Estimated by a model fitted to DFT

| crystal | space group | system | method | result |
|---|---|---|---|---|
| monoclinic ZrO2 | - | single Sc atom replacing Zr in the first coordination shell of the Fe_i defect | ML-predicted HSE06 | binding energy (positive if they attract) (between neutral defects) 3.58 eV |
| bixbyite In2O3 | Ia-3 | nearest-neighbour configuration of the O interstitial and one C atom in place of a host O atom | ML-HSE06 | binding energy of the neutral pair 3.83 eV |
| beta-Si3N4 | - | complex of phosphorus in place of one silicon atom and a Li_i interstitial | ML-estimated HSE06 | complex binding energy, P_Si(-1) + Li_i(-1) → P_Si–Li_i(-2) 2.45 eV |
| zinc-blende GaSb | F-43m | V_Sb-Co_i pair | ML-estimated HSE06 | binding energy for E_F pinned at the valence band's top 0.45 eV |